LiSc3V11Ag2Sn5 (Cm), (1 1 2) face; ML-r2SCAN; workfunction 3.90 eV
In3AgCu2Te2S (Cmcm); ML-r2SCANh; formation enthalpy -0.27 eV atom⁻¹
a-Nb0.6Sc0.4O2.1/InGaAs2 interface; ML-r2SCAN with hybrid band edges (remark: a learned potential made the glass; this method failed a lab check); ΔE_c (insulator relative to the semiconductor) 1.82 eV
Cr3Si on CdTe(001); ML-r2SCAN; interface energy per unit area 2.03 J m-2
Ag3Cl3F (Cmcm); ML-r2SCAN+rVV10; estimated bandgap 0.00 eV
eulytine-type Bi4Ge3O12 (110) on top of rhombohedral ZnTiO3 (0001); ML-r2SCAN+rVV10 (remark: this method failed a lab check); work of separation per unit area 1.02 J m-2
GeTi2O6 (C2), temperature: 300; ML-r2SCAN; r2SCAN-BTE orientationally averaged lattice thermal conductivity at room temperature in the isotopically pure limit 3.14 W/(m K)
LaMnF6 (P42/m); ML-r2SCAN+U; G 27.9 GPa
Zn5Ga8Al (I-4), (1 0 3) face; ML-r2SCAN; workfunction 4.24 eV
BaZr3Ni4Ge2 (I4/mmm), (0 0 1) face; ML-RPBE; RPBE ΔE_ads(*H) -0.16 eV
I4/mmm Na2HgO2(001) on R-3m CuAlO2(01-12); ML-r2SCAN+rVV10 with HSE06 band edges; E_v(film) - E_v(substrate) -0.76 eV
K2Pt7In2Sn6 (P-3m1), (11-20) surface; ML-r2SCAN; workfunction 4.00 eV
MgFe2Ni2O5 (P1), (1 0 1) face, from the bulk band edges; ML-HSE06; VBM depth below vacuum 4.28 eV
stack of two FeOCl monolayers; ML-r2SCAN+rVV10 (remark: this method failed a lab check); separation energy per unit area 0.222 J m-2
NbSb (P-6m2); ML-r2SCAN (remark: without LO-TO splitting); highest-frequency Γ mode without LO–TO splitting 227 cm⁻¹
La2Zn3In5NiSn3Ir4 (P1); ML-r2SCAN; estimated bandgap 0.00 eV